Approximate values from a learned model for possibly hypothetical materials (not simulated directly).

With ML-r²SCAN+rVV10 with HSE06 band edges, we obtain for R-3 ScCl3(0001) with a R-3m RbNdS2(0001) overlayer (remark: 4f levels left out) a valence band lineup (film measured from the substrate) of 4.3 eV.

With ML-r²SCAN+rVV10 with HSE06 band edges, we obtain for Fm-3m Cs2PtCl6(111) on Fd-3m Ge(111), fit 2 a valence band lineup (film measured from the substrate) of -2.0 eV.

With ML-r²SCAN+rVV10 with HSE06 band edges, we obtain for R-3m RbNdS2(10-14) on I4/mcm RbN3(100) (remark: 4f levels left out) a valence band lineup (film measured from the substrate) of 1.2 eV.

With ML-r²SCAN+rVV10 with HSE06 band edges, we obtain for P3221 SiO2(10-11) with a R-3c AlF3(01-12) overlayer, lattice match 2 a valence band lineup (film measured from the substrate) of -2.3 eV.

With ML-r²SCAN+rVV10 with HSE06 band edges, we obtain for Pm-3m Na3OCl(100) with a Pnma LaGaO3(001) overlayer a valence band lineup (film measured from the substrate) of -0.6 eV.

With ML-r²SCAN+rVV10 with HSE06 band edges, we obtain for I-42d CuGaSe2(101) with a Fm-3m MgO(100) overlayer a valence band lineup (film measured from the substrate) of -1.6 eV.

Calculations on F-43m ZnTe(110) on R-3c TeO3(01-12) with ML-r²SCAN+rVV10 with HSE06 band edges yield a valence band lineup (film measured from the substrate) of 2.7 eV.

With ML-r²SCAN+rVV10 with HSE06 band edges, we obtain for P212121 BaSiO3(001) on Fd-3m ZnCr2O4(100) a valence band lineup (film measured from the substrate) of -0.7 eV.